Estimates for ideal, clean interfaces

crystal	method	work of separation [J/m²]
MoO2 (100) (P42/mnm)/Ru (0001) (P63/mmc) junction	surrogate r2SCAN+rVV10	2.39
TiAl (101) (P4/mmm)/CoSn (20-21) (P6/mmm) junction	surrogate r2SCAN+rVV10	3.18